# Surrogate-model predictions for known or invented materials

Formula & Symmetry & System & Theory & Remark & Result \\
\hline
Li2TiN2 & Pmma, no. 51 & - & ML-r²SCAN & - & estimated band gap 1.95 eV \\
amorphous As26Ge4Se42S28 & - & - & ML-r2SCAN+D3 & a learned potential made the glass & estimated gap without tail states 1.86 eV \\
Zn5Co2AgAu6 & P6/mmm & - & ML-r²SCAN & - & plasma frequency 4.34 eV \\
amorphous In18As15Se67 & - & - & ML-r2SCAN+rVV10 & a learned potential made the glass & Young's modulus 21.3 GPa \\
Zn2SrMoO6 & C2/m, no. 12 & (100) surface, from the bulk band edges & ML-HSE06 & - & ionization potential 7.22 eV \\
PdPt6Cu & Fm-3m, no. 225 & (111) surface & ML-r²SCAN & - & adsorption energy of NH3 by r2SCAN -1.16 eV \\
Ca2HfO4 & P2, no. 3 & - & ML-HSE06 & - & electronic permittivity 3.51 \\
amorphous Hf55Fe25Sr20 oxide & - & - & ML-r2SCAN with HSE06's shift & a learned potential made the glass; this method failed a lab check & estimated Tauc gap 4.48 eV \\